A fitted model's guesses for materials that may not exist

When SiO<sub>2</sub> covered by Mn<sub>3</sub>Si is calculated with ML-r²SCAN (remark: a learned potential made the glass), the unrelaxed work of separation is 0.8 J/m2.

We ran ML-r²SCAN on HfO<sub>2</sub> covered by IrNi (remark: a learned potential made the glass) and found that its unrelaxed work of separation is 2.1 J/m2.

When HfO<sub>2</sub> covered by crystalline Pd<sub>3</sub>Ru is calculated with ML-r²SCAN (remark: a learned potential made the glass), the unrelaxed work of separation is 1.4 J/m2.

When ZrO<sub>2</sub> covered by CrPt is calculated with ML-r²SCAN (remark: a learned potential made the glass), the unrelaxed work of separation is 2.7 J/m2.

When CaTi on amorphous HfO2 with 4.5 O/nm² between them is calculated with ML-r²SCAN (remark: a learned potential made the glass), the unrelaxed work of separation is 3.4 J/m2.

When ZrO<sub>2</sub> covered by La<sub>3</sub>Pd is calculated with ML-r²SCAN (remark: a learned potential made the glass), the unrelaxed work of separation is 3.8 J/m2.

When HfO<sub>2</sub> covered by largely disordered IrHf is calculated with ML-r²SCAN (remark: a learned potential made the glass), the unrelaxed work of separation is 4.3 J/m2.

We ran ML-r²SCAN on crystalline Sc3Zr on amorphous Al2O3 with 4.5 O/nm² between them (remark: a learned potential made the glass) and found that its unrelaxed work of separation is 3.4 J/m2.

When HfSiO<sub>4</sub> covered by Tl<sub>3</sub>Cu, with 2 O/nm² at the interface is calculated with ML-r²SCAN (remark: a learned potential made the glass), the unrelaxed work of separation is 0.9 J/m2.

When Al<sub>2</sub>O<sub>3</sub> covered by largely disordered CuHf is calculated with ML-r²SCAN (remark: a learned potential made the glass), the unrelaxed work of separation is 3.7 J/m2.

We ran ML-r²SCAN on HfO<sub>2</sub> covered by TiY (remark: a learned potential made the glass) and found that its unrelaxed work of separation is 3.9 J/m2.

We ran ML-r²SCAN on HfPb on amorphous Al2O3 with 7 O/nm² between them (remark: a learned potential made the glass) and found that its unrelaxed work of separation is 2.7 J/m2.

When HfSiO<sub>4</sub> covered by Re<sub>3</sub>Os is calculated with ML-r²SCAN (remark: a learned potential made the glass), the unrelaxed work of separation is 1.4 J/m2.

When SiO<sub>2</sub> covered by Ta<sub>3</sub>Sr is calculated with ML-r²SCAN (remark: a learned potential made the glass), the unrelaxed work of separation is 2.3 J/m2.

When HfO<sub>2</sub> covered by crystalline PdNb, with 4.5 O/nm² at the interface is calculated with ML-r²SCAN (remark: a learned potential made the glass), the unrelaxed work of separation is 3.3 J/m2.

When HfSiO<sub>4</sub> covered by crystalline HfW is calculated with ML-r²SCAN (remark: a learned potential made the glass), the unrelaxed work of separation is 2.9 J/m2.